Approximate values from a learned model for possibly hypothetical materials (not calculations).

C4H8O8As (#41); ML-r2SCAN+U+rVV10 shifted to the HSE06 gap; n at 589 nm: 1.63
Si15H20Cl2NRh (P21/m); ML-r2SCAN+rVV10 shifted to the HSE06 gap; n at 589 nm: 2.31
Si9H10AsNO4 (#2); ML-r2SCAN+rVV10 shifted to the HSE06 gap; n at 589 nm: 1.97
CrFe3O6 (#1); ML-r2SCAN+U shifted to the HSE06 gap; n at 589 nm: 2.49
MgSn2Se3 (P6); ML-r2SCAN shifted to the HSE06 gap; n at 589 nm: 4.45
CeNa2Cs2O4 (#12); ML-r2SCAN shifted to the HSE06 gap; n at 589 nm: 1.90
Ni2CoV3P6O24 (#1); ML-r2SCAN+U shifted to the HSE06 gap; n at 589 nm: 2.10
zircon-type CrCaO4; ML-r2SCAN+rVV10 shifted to the HSE06 gap; n at 589 nm: 2.13
ZnIrLiH6 (#2); ML-r2SCAN shifted to the HSE06 gap; n at 589 nm: 2.10
HgSr7O8 (#225); ML-r2SCAN shifted to the HSE06 gap; n at 589 nm: 2.00
Zn2Na4Rb2O5 (#136); ML-r2SCAN shifted to the HSE06 gap; n at 589 nm: 1.80
FrSr6NiTePbO14 (#2); ML-r2SCAN shifted to the HSE06 gap; n at 589 nm: 2.06
BeAg2SiO4 (#7); ML-r2SCAN shifted to the HSE06 gap; n at 589 nm: 1.93
BiTl5TaAcO10 (#2); ML-r2SCAN shifted to the HSE06 gap; n at 589 nm: 2.61
ZnRh3O4(OH)3 (P21/c); ML-r2SCAN shifted to the HSE06 gap; n at 589 nm: 2.60
CoTlF6 (#12); ML-r2SCAN+rVV10 shifted to the HSE06 gap; n at 589 nm: 1.70